Surrogate-model predictions

At the surrogate HSE06 level, W on Hf's site next to W on Hf's site in monoclinic HfO2 shows a binding energy (positive if they attract) (W_Hf(-1) + W_Hf(-1) → W_Hf–W_Hf(-2)) of 0.15 eV.

According to ML-HSE06, a complex of a F_C substitution and interstitial Cl in 4H-SiC [P63mc] has a binding energy associated with F_C(0) + Cl_i(-1) → F_C–Cl_i(-1) of 2.75 eV.

According to surrogate HSE06, the Ag_Al-P_Al complex in θ-Al2O3 has a complex binding energy with E_F at the valence band's top of 0.04 eV.

According to surrogate HSE06, the F_i defect immediately neighbouring S on the O sublattice in alpha-quartz SiO2 has a binding energy (positive if they attract) (S_O(+1) + F_i(+1) → S_O–F_i(+2)) of 2.76 eV.

At the ML-estimated HSE06 level, the 1NN complex of interstitial Cl with substitutional Ge on the Si site in diamond cubic Si [Fd-3m] shows a defect-pair binding energy for Ge_Si(0) + Cl_i(0) → Ge_Si–Cl_i(0) of -0.05 eV.